Estimates for ideal, clean interfaces

With ML-r²SCAN+rVV10, we obtain for InTe(100) on InGaAs$_{2}$(100) [zincblende (110)] (remark: this method failed a lab check: work of separation) a work of separation of 0.59 J/m².
Calculations on YPt$_{2}$(111) on Li$_{2}$S(111) with ML-r²SCAN+rVV10 (remark: this method failed a lab check: work of separation) yield a work of separation of 1.19 J/m².
Calculations on Ir(111) on RbI(110) with ML-r²SCAN+rVV10 (remark: this method failed a lab check: work of separation) yield a work of separation of 0.68 J/m².
Calculations on PtGe(001) on Si$_{3}$Ge(110) [diamond structure (100)] with ML-r²SCAN+rVV10 (remark: this method failed a lab check: work of separation) yield a work of separation of 2.59 J/m².
Calculations on Ir(100) on Ba$_{2}$CaWO$_{6}$(110) with ML-r²SCAN+rVV10 (remark: this method failed a lab check: work of separation) yield a work of separation of 1.77 J/m².
With ML-r²SCAN+rVV10, we obtain for F-43m NbFeSb(110) on Pn-3m Cu2O(110) a work of separation of 2.31 J/m².
Calculations on IrGe$_{4}$(0001) on Nb$_{2}$B$_{3}$(010) with ML-r²SCAN+rVV10 yield a work of separation of 3.53 J/m².
With ML-r²SCAN+rVV10, we obtain for R-3m B(01-12) on P63mc GaN(10-10) a work of separation of 2.79 J/m².
With ML-r²SCAN+rVV10, we obtain for Fm-3m Mg2Si(110) on Fm-3m Li3Sb(110) a work of separation of 1.55 J/m².
With ML-r²SCAN+rVV10, we obtain for the Ti-terminated CaTiO$_{3}$(010) (orthorhombic perovskite type)–Cd(0001) interface (remark: this method failed a lab check: a work of adhesion's change between two substrates) a work of separation of 0.59 J/m².
With ML-r²SCAN+rVV10, we obtain for HgIn(01$\bar{1}$2) on trigonal SiO$_{2}$(10$\bar{1}$0) (remark: this method failed a lab check: work of separation) a work of separation of 1.61 J/m².
With ML-r²SCAN+rVV10, we obtain for CuInSe$_{2}$(110) on Bi$_{2}$Se$_{3}$(0001) a work of separation of 0.22 J/m².
Calculations on P-3m1 Ta2C(0001) on Pa-3 PdSb2(111) with ML-r²SCAN+rVV10 yield a work of separation of 3.32 J/m².
With ML-r²SCAN+rVV10, we obtain for R-3c Ga2O3(0001) on Fm-3m K2Te(111) a work of separation of 0.74 J/m².
Calculations on P63/mmc InSe(0001) on R-3m RbSmO2(0001) with ML-r²SCAN+rVV10 yield a work of separation of 0.27 J/m².
With ML-r²SCAN+rVV10, we obtain for AcH$_{2}$(111) on TiGe$_{2}$(010) a work of separation of 1.57 J/m².
Calculations on P4/nmm TaMoN(001) on Pbcn FeAl3Si2(001) with ML-r²SCAN+rVV10 yield a work of separation of 2.24 J/m².
Calculations on HgPo(100) on YPt$_{2}$(100) with ML-r²SCAN+rVV10 yield a work of separation of 2.17 J/m².
With ML-r²SCAN+rVV10, we obtain for Nb$_{3}$Pt(110) on Cs$_{2}$P$_{3}$(001) (remark: this method failed a lab check: work of separation) a work of separation of 0.63 J/m².
Calculations on Pnma TiSi(210) on Pnnm FeP2(010) with ML-r²SCAN+rVV10 (remark: this method failed a lab check: work of separation) yield a work of separation of 2.53 J/m².
With ML-r²SCAN+rVV10, we obtain for Pd(110) on Nb$_{2}$C(100) a work of separation of 4.38 J/m².
Calculations on AlTi$_{4}$N$_{3}$(0001) on rhombohedral GeTe(11$\bar{2}$0) with ML-r²SCAN+rVV10 (remark: this method failed a lab check: work of separation) yield a work of separation of 2.88 J/m².
With ML-r²SCAN+rVV10, we obtain for Rb$_{2}$TeCl$_{6}$(110) on CuBSe$_{2}$(110) a work of separation of 0.31 J/m².
With ML-r²SCAN+rVV10, we obtain for KHoS$_{2}$(10$\bar{1}$4) on YSF(10$\bar{1}$0) a work of separation of 0.53 J/m².
Calculations on hexagonal GaN(11$\bar{2}$0) on SrWO$_{4}$(001) with ML-r²SCAN+rVV10 yield a work of separation of 1.5 J/m².
Calculations on Sb$_{2}$Te$_{3}$(0001) on hexagonal CdS(0001)A with ML-r²SCAN+rVV10 yield a work of separation of 0.24 J/m².
Calculations on the Mo-terminated Mo$_{3}$Si(001) (A15 type)–Ni(001) interface with ML-r²SCAN+rVV10 (remark: this method has passed no lab check, and failed one on pairs that react) yield a work of separation of 4.14 J/m².
Calculations on Ni$_{2}$In$_{3}$(0001) on Sr$_{3}$As$_{4}$(010) with ML-r²SCAN+rVV10 (remark: this method failed a lab check: work of separation) yield a work of separation of 1.17 J/m².
Calculations on Pd$_{2}$B(101) on Zr(0001) with ML-r²SCAN+rVV10 yield a work of separation of 4.09 J/m².
Calculations on BeO(11$\bar{2}$0) on Mg$_{2}$Si(110) with ML-r²SCAN+rVV10 yield a work of separation of 0.37 J/m².
Calculations on Fd-3m ScNi2(110) on I4/mcm Pt3Ge(112) with ML-r²SCAN+rVV10 yield a work of separation of 4.43 J/m².
Calculations on F-43m CdS(110) on Fd-3m ZnAl2S4(110) with ML-r²SCAN+rVV10 yield a work of separation of 0.54 J/m².